Estimates, from a fitted model

For each compound: ML-estimated effective electron mass [m₀]; ML-estimated elastic modulus [GPa]; ML-estimated hardness [GPa]; ML-estimated atomic volume Ω [Å³/atom]
Tl3SbSe3 | 0.325, 17.3, 0.58, 30
SbI2 | 0.445, 19.5, 0.72, 40
Cd1.15In1.66Al0.04Pb0.15O4 | 0.218, 129, 6.6, 13.3
PbSn0.1Se0.9 | 0.057, 64, 0.58, 29
As0.8P0.2 | 0.233, 60, 2.54, 22
As8Cd8InLi3Rb2 | 0.067, 58, 2.34, 24
Cd2In2Se3S2 | 0.148, 42.8, 1.60, 26
Zn0.97Cd0.03Se (F-43m) | 0.139, 73, 1.32, 23
Cd0.36Hg0.64Te | 0.0328, 38.6, 0.454, 34
Sr9Be3In3Sb11 | 0.406, 56, 2.55, 31
ZnSb2 | 0.109, 63, 2.72, 30
ErMn2I4Br3 | 2.23, 20.3, 0.81, 35
Ag5In5Te4S6 | 0.122, 39.5, 1.41, 27
LiSmTe2 | 0.416, 49.3, 1.56, 29
BaTi0.94Sn0.06O3 | 0.87, 186, 6.9, 12.9
Ca2.9Sm1.1Bi3 | 0.395, 62, 1.99, 32